Machine-learning estimates, not calculations

| Compound | Case | Theory | Remark | Result |
|---|---|---|---|---|
| monoclinic HfO2 | C–Cu defect pair (C_i–Cu_i) | ML-estimated HSE06 hybrid DFT | shallow levels aren't counted | transition level (5+/3+) above E_v 2.6 eV |
| β-SiC | Ti–Cu defect pair (Ti_Si–Cu_i) | ML-HSE06 hybrid DFT | shallow levels aren't counted | transition level (+/−) below E_c 0.08 eV |
| diamond cubic Si | defect pair of a substitutional In atom and a substitutional vanadium atom | ML-estimated HSE06 hybrid DFT | - | E_bind (neutral defects, isolated defects minus complex) 1.46 eV |
| diamond-cubic Ge | Al–Mg defect pair (AlGe–MgGe) | ML-estimated HSE06 hybrid DFT | - | E_bind (Fermi level at the valence band maximum, isolated defects minus complex) -0.14 eV |